Surrogate-model predictions

| Compound | Space group | Case | Theory | Remark | Result |
|---|---|---|---|---|---|
| zinc-blende BAs | - | Li atom occupying a B site next to a vacancy on the B site | surrogate HSE06 | - | binding energy (positive if they attract) (Fermi level at the conduction band's bottom) -0.99 eV |
| C | Fd-3m | Cl_i interstitial paired with interstitial fluorine | ML-HSE06 | - | E_B (neutral) 5.35 eV |
| SiC | - | C-site Cu with an adjacent C vacancy with charge +1, 3C | ML-estimated r2SCAN | - | activation energy for migration 4.43 eV |
| polar orthorhombic HfO2 | - | 0 state of Re atom at an interstitial site | surrogate HSE06 | - | migration barrier 2.37 eV |
| Cu2O | Pn-3m | diffusing Mn interstitials carrying total charge +1, cuprite | ML-r2SCAN | - | rate-limiting migration barrier 0.61 eV |
| HfSiO4 | I41/amd | B occupying one Hf site immediately neighbouring Re at a site normally held by Si | ML-predicted HSE06 | - | binding energy of the complex formed via B_Hf(-1) + Re_Si(+2) → B_Hf–Re_Si(+1) 1.71 eV |
| alpha-quartz SiO2 | P3221 | first-neighbour pair formed by Sn occupying one Si site and K substituting for Si | ML-predicted HSE06 | - | energy released by the reaction K_Si(-3) + Sn_Si(0) → K_Si–Sn_Si(-3) 0.12 eV |
| B4 ZnO | - | Te on O's site next to interstitial Cu | ML-estimated HSE06 | - | complex binding energy, Te_O(0) + Cu_i(+1) → Te_O–Cu_i(+1) 0.33 eV |
| alpha-Al2O3 | R-3c | complex of interstitial K and Mn at an interstitial site at nearest-neighbour separation | ML-predicted HSE06 | shallow levels aren't counted | thermodynamic charge transition level (0/-2) from the valence band 7.96 eV |
| wurtzite GaN | - | extra, interstitial N atom next to an O atom at an interstitial site | surrogate HSE06 | shallow levels aren't counted | +2/+1 transition level relative to the CBM (downward) 2.72 eV |
| rutile SnO2 | - | Fe on Sn's site next to Mg on Sn's site | surrogate HSE06 | shallow levels aren't counted | transition level above valence band (+2/+1) 0.14 eV |
| cubic CeO2 | - | complex of Fe on the Ce sublattice and Ta occupying one Ce site at nearest-neighbour separation | ML-HSE06 | shallow levels aren't counted | transition level below conduction band (+3/+2) 3.04 eV |
| zinc-blende ZnTe | - | Si on the Te site paired with a Te vacancy carrying total charge +2 | ML-estimated HSE06 | - | migration barrier 1.38 eV |
| β-Si3N4 | - | Y at a Si site next to a V_Si vacancy | ML-HSE06 | - | binding energy (positive if they attract) (Fermi level at mid-gap) 0.33 eV |
| monoclinic ZrO2 | - | P on Zr's site next to interstitial H | ML-estimated HSE06 | - | fixed-charge binding energy for P_Zr(+1) + H_i(-1) → P_Zr–H_i(0) 2.05 eV |
| InGaZnO4 | P2/m | nearest-neighbor pair of lithium in place of one indium atom and an As_O substitution, an ordered alloy | ML-HSE06 | shallow levels aren't counted | transition level above valence band (+4/+3) 0.38 eV |